Machine-learning estimates, not calculations

formula, space group, system, theory, remark, result
baddeleyite (ZrO2), -, P(Zr)–Mo(Zr) pair, ML-DFT-HSE06, shallow levels aren't counted, (3-/4-) thermodynamic transition level above the valence band edge 5.02 eV
HfSiO4, I41/amd, C on O's site next to interstitial F, surrogate DFT-HSE06, shallow levels aren't counted, (0/-) thermodynamic transition level above the valence band edge 3.86 eV
ordered Hf0.5Zr0.5O2, "Pc, no. 7", "Ge(Hf)–Al(Hf) pair, alloy in an ordered configuration", ML-DFT-HSE06, shallow levels aren't counted, (-/3-) thermodynamic transition level above the valence band edge 4.32 eV
θ-Al2O3, C2/m, Nb on Al's site next to Ta on Al's site, surrogate DFT-HSE06, shallow levels aren't counted, (0/-) thermodynamic transition level above the valence band edge 5.96 eV
monoclinic HfO2, "P2_1/c, no. 14", Li(i)–H(i) pair, ML-predicted DFT-HSE06, shallow levels aren't counted, (2+/0) thermodynamic transition level above the valence band edge 3.71 eV
diamond cubic Si, "Fd-3m, no. 227", C(Si)–Ag(Si) pair, ML-estimated DFT-HSE06, shallow levels aren't counted, (+/0) thermodynamic transition level above the valence band edge 0.11 eV
BN, F-43m, W on B's site next to interstitial Na, ML-estimated DFT-HSE06, shallow levels aren't counted, (+/0) thermodynamic transition level above the valence band edge 3.94 eV
beta-Si3N4, "P6_3/m, no. 176", Sb(Si)–Ga(Si) pair, ML-estimated DFT-HSE06, shallow levels aren't counted, (+/0) thermodynamic transition level above the valence band edge 0.06 eV
4H-SiC, -, H(i)–Lu(C) pair, estimated DFT-HSE06, shallow levels aren't counted, (0/-) thermodynamic transition level above the valence band edge 2.43 eV
CaF2, "Fm-3m, no. 225", Y(Ca)–Li(Ca) pair, estimated DFT-HSE06, shallow levels aren't counted, (0/2-) thermodynamic transition level above the valence band edge 9.17 eV
alpha-quartz GeO2, "P3_121, no. 152", Co(i)–Ta(Ge) pair, ML-DFT-HSE06, shallow levels aren't counted, (2+/0) thermodynamic transition level above the valence band edge 4 eV
wurtzite AlN, -, C(i)–Mn(Al) pair, ML-estimated DFT-HSE06, shallow levels aren't counted, (+/0) thermodynamic transition level above the valence band edge 2.11 eV
monoclinic Ga2O3, -, Cr(i)–Te(O) pair, ML-estimated DFT-HSE06, shallow levels aren't counted, (+/0) thermodynamic transition level above the valence band edge 3.69 eV
rhombohedral LaAlO3, "R-3c, no. 167", Mo(Al)–In(La) pair, ML-estimated DFT-HSE06, shallow levels aren't counted, (+/0) thermodynamic transition level above the valence band edge 4 eV